Surrogate-model predictions for real and hypothetical materials (not simulated directly).

According to ML-r²SCAN, Ni₈RhSb₂ (nickel rhodium antimonide) [Immm] has an optical reflectivity R at 550 nm of 61 %. At the ML-r2SCAN+rVV10 shifted to the HSE06 gap level, Ca₇Zr₃Ti₇O₂₈ (calcium zirconium titanium oxide) [P1] shows a direct absorption coefficient at 589 nm of 0 per μm. According to ML-r2SCAN+rVV10 shifted to the HSE06 gap, Sr₅OSe₄ [I4] has a direct absorption onset at α = 10 μm⁻¹ of 4.0 eV. At the ML-r²SCAN level, Ba₄SiSnGe₂P₈ [Pmc2₁] shows a lattice vibrational free energy at 200 K of 12 meV atom⁻¹. At the ML-r²SCAN level, YCu₆Si₂ (yttrium copper silicide) [P4/mmm] shows an optical reflectivity R at 450 nm of 48 %. According to ML-r2SCAN+U shifted to the HSE06 gap, ScRuVO₆ (scandium ruthenium vanadium oxide) [P4₂nm] has a refractive index in the long-wavelength limit of 2.9. At the ML-r²SCAN level, intermetallic Zn₅La₄Ag [P4/mmm] shows an imaginary dielectric function ε2 (interband only) at 1.25 eV of 35. At the ML-r²SCAN level, intermetallic CrFePa [Pna2₁] shows a volume per atom of 16 A^3/atom.